Surrogate-model predictions for possibly hypothetical materials (not calculations)

Task: estimate the ML-r²SCAN + spin-orbit coupling result for B1 Cu2 F1 H4 P5 S1 (space group Pc).
Answer: r2SCAN-calculated gap including spin-orbit effects 1.56 eV

Task: estimate the ML-r²SCAN + spin-orbit coupling result for SrSc2PtO5 (space group P4/mbm).
Answer: r2SCAN-calculated gap including spin-orbit effects 2.55 eV

Q: What does ML-r²SCAN + spin-orbit coupling give for Rb2Al2Ge3O10 (space group Fdd2)?
A: The r2SCAN-calculated gap including spin-orbit effects is 4.58 eV.

Q: What does ML-r²SCAN + spin-orbit coupling give for K3 O8 Pb1 Tl3 (space group R-3m)?
A: The r2SCAN-calculated gap including spin-orbit effects is 1.31 eV.

Q: What does ML-r²SCAN + spin-orbit coupling give for Fe1 N4 Sr3 Y1 (space group P21/c)?
A: The r2SCAN-calculated gap including spin-orbit effects is 0.73 eV.

Q: What does ML-r²SCAN + spin-orbit coupling give for As1 Sb1 Se2 W1 (space group P312)?
A: The r2SCAN-calculated gap including spin-orbit effects is 0.58 eV.

Task: estimate the ML-r²SCAN + spin-orbit coupling result for As2 K1 Lu1 Na2 (space group C2/m).
Answer: r2SCAN-calculated gap including spin-orbit effects 1.37 eV

Q: What does ML-r²SCAN + spin-orbit coupling give for CsAgPbO3 (space group Cmcm)?
A: The r2SCAN-calculated gap including spin-orbit effects is 0.81 eV.

Task: estimate the ML-r²SCAN + spin-orbit coupling result for La1 Mg2 O6 Sb1 (space group R-3).
Answer: r2SCAN-calculated gap including spin-orbit effects 4.63 eV

Q: What does ML-r²SCAN + spin-orbit coupling give for B15H11ClO (space group P-1)?
A: The r2SCAN-calculated gap including spin-orbit effects is 3.91 eV.

Q: What does ML-r²SCAN + spin-orbit coupling give for Bi4 Nb1 O16 Pa2 V1 (space group Cc)?
A: The r2SCAN-calculated gap including spin-orbit effects is 2.63 eV.

Q: What does ML-r²SCAN + spin-orbit coupling give for RaTiSi2O7 (space group C2)?
A: The r2SCAN-calculated gap including spin-orbit effects is 3.11 eV.